Estimated by a model fitted to DFT

Calculations on Y at the Si position complexed with Y at the Si position in low quartz (SiO₂) with ML-predicted DFT-HSE06 (remark: shallow levels aren't counted) yield a charge-state transition level (+1/0) referenced to the VBM of 1.37 eV.
Calculations on C at the O position complexed with Mg at the Sn position in romarchite (SnO) with surrogate DFT-HSE06 yield a binding energy of the complex ((C_O–Mg_Sn)⁺² formed from C_O⁰ + Mg_Sn⁰ + 2 h⁺, > 0 is attractive) of 2.4 eV.
Calculations on Se at the O position complexed with an O self-interstitial in ferroelectric orthorhombic HfO₂ with ML-estimated DFT-HSE06 yield a binding energy of the complex ((Se_O–Oᵢ)⁻⁴ formed from Se_O⁻² + Oᵢ⁻², > 0 is attractive) of 0.43 eV.
Calculations on P at the N position complexed with a missing Al atom in wurtzite AlN with ML-estimated DFT-HSE06 yield a binding energy of the complex ((P_N–V_Al)⁰ formed from P_N⁰ + V_Al⁰, > 0 is attractive) of 3.4 eV.